Estimated by a model fitted to DFT

Formula & System & Functional & Remark & Result \\
\hline
α-Al2O3 & C-on-Al substitution and one Li atom in place of a host Al atom on neighbouring sites & surrogate HSE06 & - & binding energy (positive if they attract) (C_Al(0) + Li_Al(-2) → C_Al–Li_Al(-2)) 0.59 eV \\
β-Ga2O3 & Mo at a Ga site beside In at a Ga site & ML-estimated HSE06 & shallow levels aren't counted & depth of the +3/+2 level below the CBM 2.87 eV \\